Estimates, from a fitted model

For each compound: ML-estimated band gap [electronvolts]; ML-estimated Young's modulus [GPa]; ML-estimated thermal conductivity [W/(cm K)]; ML-estimated Debye temperature [K]
Cs2Hf3Cd4S11, 2.40, 43, 0.008, 187
BaRbCl$_{3}$, 7.57, 23, 0.010, 175
V$_{2}$HoBiO$_{8}$, 2.64, 110, 0.022, 353
Al2Na2OTe3, 2.49, 31, 0.010, 191
K$_{3}$AlSb$_{2}$, 1.21, 21, 0.011, 173
Gd2W4O15, 4.19, 90, 0.021, 301
K$_{2}$NaSb$_{2}$In$_{3}$As$_{2}$, 0.62, 36, 0.012, 188
Ga4PbS6.93O0.07, 3.03, 55, 0.010, 256
Y(BO$_{2}$)$_{3}$, 7.15, 200, 0.077, 702
FeN$_{1.84}$Cl$_{0.16}$C$_{2}$O$_{2}$, 3.33, 46, 0.036, 340
CeSBr, 2.54, 61, 0.012, 231
BiBr2.55I0.45, 2.36, 18, 0.0042, 111
Cu$_{2.06}$Zn$_{1.02}$Ge$_{0.5472}$Sn$_{0.0228}$Si$_{0.41}$Se$_{4}$, 1.56, 74, 0.019, 266
SrPr$_{2}$PdO$_{5}$, 2.42, 160, 0.022, 377
CeNiTe$_{0.1}$Se$_{1.9}$, 0.66, 90, 0.013, 249
Li$_{0.15}$K$_{0.85}$AlSiO$_{4}$, 7.35, 90, 0.025, 506
H$_{9}$InN$_{3}$Br$_{3}$, 3.94, 24, 0.014, 230
LiNb$_{3}$(TmO$_{3}$)$_{4}$, 1.94, 180, 0.018, 433
NiO$_{2}$P (Pnma, #62), 2.91, 130, 0.073, 468
Gd$_{0.95}$Sm$_{0.05}$H$_{3}$, 2.54, 110, 0.044, 395
Cs$_{9}$Pr$_{3}$FeF$_{21}$, 4.15, 34, 0.008, 199
Sc$_{2}$Br$_{3}$N, 2.76, 49, 0.035, 227
Pb$_{0.86}$Sn$_{0.06}$Se$_{0.94}$Te$_{0.14}$, 0.27, 56, 0.0067, 165
ZnSe$_{0.96}$S$_{0.04}$, 2.66, 76, 0.08, 276
Pt$_{0.8}$Pd$_{0.2}$Se$_{2}$, 0.80, 71, 0.040, 210
NaTiCu3Se4 (P-43m), 1.80, 44, 0.015, 217
Ca$_{0.3}$SSn$_{0.7}$ (Fm$\bar{3}$m, #225), 1.10, 69, 0.012, 265
GeO, 1.97, 74, 0.064, 380
Ge$_{4}$SeS$_{3}$, 1.46, 51, 0.015, 254
CsRu$_{0.4}$Mo$_{1.6}$O$_{6}$, 1.69, 44, 0.014, 239
Sr3AlHO4, 5.33, 130, 0.019, 434
In$_{0.76}$Ni$_{0.24}$TaO$_{4}$, 4.01, 210, 0.035, 437